## a-B₄₇Zr₄₂W₁₁
ML-r2SCAN results
remark: a learned potential made the glass
E_form: -0.3 eV atom⁻¹

## a-As₅₁Te₃₇Sb₇Ge₅
ML-r2SCAN+rVV10 results
remark: a learned potential made the glass
E_form: 0.1 eV atom⁻¹

## a-As₅₃Hf₄₇
ML-r2SCAN+rVV10 results
remark: a learned potential made the glass
E_form: -0.9 eV atom⁻¹

## a-HfO₂-Ta₂O₅-Al₂O₃ (molar ratio 90.1:6:3.8)
ML-r2SCAN+rVV10 results
remark: a learned potential made the glass
E_form: -3.6 eV atom⁻¹

## amorphous Nb41Hf27Zr19Y13 oxide
ML-r2SCAN+rVV10 results
remark: a learned potential made the glass
E_form: -3.4 eV atom⁻¹

## amorphous B57Ta23Y20 oxynitride with 41% N
ML-r2SCAN+rVV10 results
remark: a learned potential made the glass
E_form: -2.2 eV atom⁻¹

## a-In₂O₃-GeO₂-ZnO-SnO₂ (molar ratio 19.8:27.5:26.3:26.3)
ML-r2SCAN+rVV10 results
remark: a learned potential made the glass
E_form: -1.7 eV atom⁻¹

## amorphous In44Zn35Se21 oxide
ML-r2SCAN+rVV10 results
remark: a learned potential made the glass
E_form: -1.7 eV atom⁻¹

## a-Te₄₈Se₄₄Ge₈
ML-r2SCAN+rVV10 results
remark: a learned potential made the glass
E_form: 0.0 eV atom⁻¹

## Fe₇₁B₁₇Ni₁₂ metallic glass
ML-r2SCAN results
remark: a learned potential made the glass
E_form: 0.0 eV atom⁻¹

## a-In₂O₃-ZnO-HfO₂ (molar ratio 49.3:43.3:7.5)
ML-r2SCAN+rVV10 results
remark: a learned potential made the glass
E_form: -1.8 eV atom⁻¹

## a-SiO₂-HfO₂-Al₂O₃ (molar ratio 74.6:21.8:3.6)
ML-r2SCAN+rVV10 results
remark: a learned potential made the glass
E_form: -3.1 eV atom⁻¹

## a-Al₈₂N₁₈ (density 2.613 g/cm³)
ML-r2SCAN+rVV10 results
remark: a learned potential made the glass
E_form: -0.2 eV atom⁻¹

## amorphous Fe44Ta29Hf27 oxide
ML-r2SCAN+rVV10 results
remark: a learned potential made the glass
E_form: -2.9 eV atom⁻¹

## amorphous Si63Al37 oxynitride with 41% N
ML-r2SCAN+rVV10 results
remark: a learned potential made the glass
E_form: -2.2 eV atom⁻¹

## a-Si₀.₁₆C₀.₅₂N₀.₁₇H₀.₁₅ (density 2.920 g/cm³)
ML-r2SCAN+rVV10 results
remark: a learned potential made the glass
E_form: 0.0 eV atom⁻¹

## a-Ta₂O₅-Sc₂O₃ (molar ratio 93:7)
ML-r2SCAN+rVV10 results
remark: a learned potential made the glass
E_form: -3.1 eV atom⁻¹

## a-S₇₈Se₁₂Ge₁₀
ML-r2SCAN+rVV10 results
remark: a learned potential made the glass
E_form: 0.0 eV atom⁻¹

## amorphous As25Te75
ML-r2SCAN+rVV10 results
remark: a learned potential made the glass
E_form: 0.1 eV atom⁻¹

## a-Si₀.₅₁Sr₀.₃La₀.₁₉O₀.₈₉N₀.₄₈
ML-r2SCAN+rVV10 results
remark: a learned potential made the glass
E_form: -2.6 eV atom⁻¹

## a-Hf₀.₄₄Al₀.₃Si₀.₂₆O₀.₂₂N₁.₀₉
ML-r2SCAN+rVV10 results
remark: a learned potential made the glass
E_form: -1.7 eV atom⁻¹

## amorphous Fe52B43Si5
ML-r2SCAN results
remark: a learned potential made the glass
E_form: 0.0 eV atom⁻¹

## amorphous Zr55W19Ga17Al9 oxide
ML-r2SCAN+rVV10 results
remark: a learned potential made the glass
E_form: -3.0 eV atom⁻¹

## a-Zr₀.₅₅Hf₀.₃₈Al₀.₀₇O₀.₇₉N₀.₇₉
ML-r2SCAN+rVV10 results
remark: a learned potential made the glass
E_form: -2.6 eV atom⁻¹

## a-Te₅₈S₂₉Sb₁₃
ML-r2SCAN+rVV10 results
remark: a learned potential made the glass
E_form: 0.0 eV atom⁻¹

## a-Si₀.₈₄Y₀.₁₂B₀.₀₄O₀.₉N₀.₆₈
ML-r2SCAN+rVV10 results
remark: a learned potential made the glass
E_form: -2.2 eV atom⁻¹

## a-Hf₀.₅₄Al₀.₄₆ON₀.₅₁
ML-r2SCAN+rVV10 results
remark: a learned potential made the glass
E_form: -2.8 eV atom⁻¹

## a-Si₀.₈₅B₀.₀₈Y₀.₀₇O₀.₈₅N₀.₇₂
ML-r2SCAN+rVV10 results
remark: a learned potential made the glass
E_form: -2.0 eV atom⁻¹

## a-GeO₂-In₂O₃-B₂O₃ (molar ratio 72.6:15.3:12.1)
ML-r2SCAN+rVV10 results
remark: a learned potential made the glass
E_form: -1.9 eV atom⁻¹

## a-ZnO-In₂O₃-Ga₂O₃ (24.5 mol% In₂O₃ and 11.6 mol% Ga₂O₃, balance ZnO)
ML-r2SCAN+rVV10 results
remark: a learned potential made the glass
E_form: -1.7 eV atom⁻¹

## a-B₂O₃-BaO-SiO₂-ZrO₂ (molar ratio 29.9:40.3:18.2:11.7)
ML-r2SCAN+rVV10 results
remark: a learned potential made the glass
E_form: -3.0 eV atom⁻¹

## amorphous Fe66B22Ge12
ML-r2SCAN results
remark: a learned potential made the glass
E_form: 0.0 eV atom⁻¹